monolayer PdS2 on AuAl2(111) by ML-r²SCAN+rVV10 with HSE06 band edges (remark: this method failed a lab check) => Schottky barrier height for electrons 0.65 eV